Values estimated by a neural network for real and hypothetical materials (not simulated directly)

CoAl(110)–BaO-terminated BaSnO3(001) interface / ML-r2SCAN+rVV10 (remark: this method failed a lab check) / work of separation: 0.79 J/m²
AgMg(110)–Sn-terminated SrSnO3(010) interface / ML-r2SCAN+rVV10 (remark: this method failed a lab check) / work of separation: 1.97 J/m²
Li(110) on Ni2B(101) (CuAl2 structure) / ML-r2SCAN+rVV10 (remark: this method failed a lab check) / work of separation: 2.68 J/m²
Cu(001)–Y-terminated YB2(0001) interface / ML-r2SCAN+rVV10 (remark: this method failed a lab check) / work of separation: 3.19 J/m²
Cu(001)–Ti-terminated Ti3SiC2(0001) interface / ML-r2SCAN+rVV10 (remark: this method failed a lab check) / work of separation: 4.23 J/m²
Ga(010) on VB(101) (CrB structure) / ML-r2SCAN+rVV10 (remark: this method failed a lab check) / work of separation: 2.88 J/m²
CuAu(101)–MgWO4(010) interface / ML-r2SCAN+rVV10 (remark: this method failed a lab check) / work of separation: 0.59 J/m²
Rh(001)–SrHfO3(001) interface / ML-r2SCAN+rVV10 (remark: this method failed a lab check) / work of separation: 1.80 J/m²
Ag(001)–MoSi-terminated Mo3Si(001) interface / ML-r2SCAN+rVV10 (remark: this method failed a lab check) / work of separation: 2.49 J/m²
RuAl(110)–ZrSiO4(101) interface / ML-r2SCAN+rVV10 (remark: this method failed a lab check) / work of separation: 1.40 J/m²
Al(001)–Al-terminated Ti2AlC(0001) interface / ML-r2SCAN+rVV10 (remark: this method failed a lab check) / work of separation: 2.20 J/m²
TiN(001)–PtCoO2(01−12) interface / ML-r2SCAN+rVV10 (remark: this method failed a lab check) / work of separation: 2.16 J/m²
Ce(001)–TiO2-terminated BaTiO3(001) interface / ML-r2SCAN+rVV10 (remark: this method failed a lab check) / work of separation: 2.84 J/m²
CuZn(110)–RuO2(101) interface / ML-r2SCAN+rVV10 (remark: this method failed a lab check) / work of separation: 1.94 J/m²
Pt(111)–Y2O3(110) interface / ML-r2SCAN+rVV10 (remark: this method failed a lab check) / work of separation: 1.56 J/m²
Al(001)–TaC(001) interface / ML-r2SCAN+rVV10 (remark: this method failed a lab check) / work of separation: 1.78 J/m²
Rh(001)–Si-terminated RuSi(111) interface / ML-r2SCAN+rVV10 (remark: this method failed a lab check) / work of separation: 4.49 J/m²
Rh(111)–Ta-terminated Ta2B(001) interface / ML-r2SCAN+rVV10 (remark: this method failed a lab check) / work of separation: 6.14 J/m²
Al(111)–Zr-terminated ZrB2(0001) interface / ML-r2SCAN+rVV10 (remark: this method failed a lab check) / work of separation: 3.66 J/m²
Ag(001)–B-terminated MoB2(0001) interface / ML-r2SCAN+rVV10 (remark: this method failed a lab check) / work of separation: 2.33 J/m²
Li(110) on NaTaO3(010) (orthorhombic perovskite structure) / ML-r2SCAN+rVV10 (remark: this method failed a lab check) / work of separation: 0.93 J/m²
Al3Sc(111) on Y2Si2O7(111) (thortveitite structure) / ML-r2SCAN+rVV10 (remark: this method failed a lab check) / work of separation: 0.95 J/m²
Cr(110)–CoSi2(110) interface / ML-r2SCAN+rVV10 (remark: this method failed a lab check) / work of separation: 4.38 J/m²
Y(0001)–C-terminated MoC(0001) interface / ML-r2SCAN+rVV10 (remark: this method failed a lab check) / work of separation: 5.67 J/m²